Machine-learning estimates, not calculations

At the ML-HSE06 level, substitutional Se on the O site next to Zn occupying one Zr site in monoclinic ZrO2 shows a binding energy of the pair in charge state +4 of 2.79 eV.
According to estimated HSE06, Sc on Ga's site next to Y on Ga's site in β-Ga2O3 has a binding energy with the Fermi level at mid-gap of 0.05 eV.
According to surrogate HSE06, the nearest-neighbour configuration of Sn occupying one Al site and the Re-on-Al substitution in wurtzite AlN has a fixed-charge binding energy for Re_Al(0) + Sn_Al(-1) → Re_Al–Sn_Al(-1) of 0.85 eV.
According to surrogate HSE06, the Be_Al-Y_Al complex in rhombohedral LaAlO3 has a binding energy of the complex formed via Be_Al(+2) + Y_Al(0) → Be_Al–Y_Al(+2) of 0.61 eV.
At the estimated HSE06 level, Ge in place of one Si atom beside Ga replacing a Si atom in β-Si3N4 shows a binding energy, neutral complex from neutral partners of -0.02 eV.
According to surrogate HSE06, Br at an O site paired with Sc on the Al site in α-Al2O3 has a neutral complex dissociation energy of 0.91 eV.
At the ML-HSE06 level, Zn occupying one Si site adjacent to Sc on the Si sublattice in 4H-SiC (P63mc) shows a binding energy (positive if they attract) (Fermi level at the conduction band's bottom) of -0.9 eV.
At the ML-estimated HSE06 level, substitutional Al on the Ge site immediately neighbouring an interstitial Cl atom in rutile GeO2 shows a complex binding energy for total charge 0 of 0.89 eV.
At the surrogate HSE06 level, substitutional Be on the Hf site immediately neighbouring Nb occupying one Hf site in monoclinic HfO2 (P21/c) shows a binding energy of the complex formed via Be_Hf(-2) + Nb_Hf(-1) → Be_Hf–Nb_Hf(-3) of -0.22 eV.
At the ML-HSE06 level, the nearest-neighbour configuration of one B atom in place of a host C atom and the H interstitial in C (Fd-3m) shows a stabilization energy of the pair in B_C(-1) + H_i(+1) → B_C–H_i(0) of 2.07 eV.
At the surrogate HSE06 level, a nearest-neighbor pair of an O atom at an interstitial site and substitutional Na on the Si sublattice in α-quartz SiO2 (P3221) shows a complex binding energy, Na_Si(-3) + O_i(-1) → Na_Si–O_i(-4) of -1.42 eV.
At the estimated HSE06 level, a complex of scandium at a tungsten site and interstitial beryllium in 2H-WS2 (P63/mmc) shows a binding energy with the Fermi level at mid-gap of 2.24 eV.
At the estimated HSE06 level, a complex of substitutional Zr on the In site and Na occupying one In site at nearest-neighbour separation in CuAu-I ordered InGaAs2 (P-4m2) (an ordered alloy) shows a binding energy (positive if they attract) (Na_In(-2) + Zr_In(+1) → Na_In–Zr_In(-1)) of 0.57 eV.
At the surrogate HSE06 level, a complex of substitutional I on the P sublattice and substitutional Ta on the Ga sublattice in zinc-blende GaP (F-43m) shows an energy lowering upon pairing, I_P(+2) + Ta_Ga(+1) → I_P–Ta_Ga(+3) of -0.47 eV.
According to ML-estimated HSE06, Ca on the Mg site paired with Cu replacing a Mg atom in rock-salt MgO has a binding energy of the neutral pair of 0.11 eV.
At the ML-HSE06 level, a complex of Sr replacing a Zn atom and Ti at a Zn site in zinc-blende ZnS shows a reaction energy gain for Sr_Zn(0) + Ti_Zn(0) → Sr_Zn–Ti_Zn(0) of 0.15 eV.
At the surrogate HSE06 level, the nearest-neighbour pair of Mn on the Hf sublattice and Al occupying one Zr site in HfZrO4 (Pc) (an ordered alloy) shows a pair binding energy at total charge -2 of 0.06 eV.
According to surrogate HSE06, Al substituting for Hf immediately neighbouring the F_O substitutional defect in hafnon, HfSiO4 has a Fermi-level-dependent binding energy at the valence band's top of 0.14 eV.
At the estimated HSE06 level, N on O's site next to P on O's site in hexagonal La2O3 shows a binding energy (positive if they attract) (N_O(-1) + P_O(-1) → N_O–P_O(-2)) of 0.01 eV.
According to surrogate HSE06, the In_Si-C_i pair in SiGe, ordered as zinc blende (the real alloy is random) has a binding energy when E_F lies at mid-gap of 0.36 eV.
At the ML-estimated HSE06 level, O at an interstitial site adjacent to vanadium at an interstitial site in diamond-cubic Ge (Fd-3m) shows a binding energy of the complex for neutral pair from neutral constituents (positive if bound) of 0.59 eV.
According to ML-HSE06, Ag on Si's site next to Al on Si's site in silicon has a binding energy for E_F pinned at mid-gap of 0.8 eV.
According to ML-estimated HSE06, the nearest-neighbour pair of Mn occupying one Sn site and Ga substituting for Sn in tetragonal rutile SnO2 has a pair binding energy for a Fermi level at the valence band's top of 0.22 eV.
According to ML-estimated HSE06, interstitial Li and a vacancy on the As sublattice side by side in c-BAs has a binding energy associated with v_As(0) + Li_i(+1) → v_As–Li_i(+1) of 1.17 eV.